Task: estimate the ML-r2SCAN+rVV10 result for cubic ZnAl2O4(111) on a cubic Nb3Sn(110) substrate.
Answer: minimum interfacial distance 2.08 Å

Q: What does ML-r2SCAN give for Sr2Pt2Pd (space group #187)?
A: The predicted band gap with SOC is 0.00 eV.

Task: estimate the ML-r2SCAN result for MnNb2B3 (space group #44).
Answer: density of states at the Fermi level with spin-orbit coupling 0.284 per eV per atom

Q: What does ML-r2SCAN give for V4Ga2O13 (space group #109)?
A: The energy offset of the next same-spin conduction band is 0.02 eV.

Q: What does ML-HSE06 give for Ca2YbV3Ge12O33 (space group P-421m)?
A: The predicted direct gap Eg^dir is 3.37 eV.

Q: What does ML-r2SCAN give for Y6Rh2Sb (space group #121)?
A: The minimum plasma frequency is 1.32 eV.

Task: estimate the ML-r2SCAN result for MnTh2Se5 (space group #139).
Answer: spacing between the uppermost valence band and the next one of like spin 0.100 eV

Q: What does ML-r2SCAN+rVV10 give for CoPdO4 (space group #10)?
A: The intensity reflection coefficient at 450 nm is 36.5 %.